# Properties predicted by machine learning for known or invented materials

Compound, Symmetry, Theory, Result
ZnMoSb, #107, ML-r²SCAN, predicted band gap in the presence of spin-orbit coupling 0.00 eV
SrLa8CuGe6Pd2, #8, ML-r²SCAN, cohesion energy 4.69 eV/atom